Surrogate-model predictions for known or invented materials (not first-principles results)

At the ML-r²SCAN with HSE06 band edges level, N substituting for S in cubic Be15TiS16 (I-43m, #217) (remark: further charges may be stable) shows a (0/-1) thermodynamic transition level above the valence band edge of 0.6 eV. At the ML-r²SCAN with HSE06's shift level, amorphous Ge24Sb16Te47Se13 (remark: a learned potential made the glass; this method failed a lab check) shows an estimated Tauc-plot optical bandgap of 0.7 eV. At the ML-r2SCAN level, orthorhombic LaRh5Si3 (Pnma, #62) shows an estimated band gap of 0.0 eV. According to ML-r²SCAN+rVV10, Fm-3m Ag(100) on P63/mmc AuSn(10-10), fit 2 (remark: this method failed a lab check) has an interface separation energy of 1.7 J m⁻².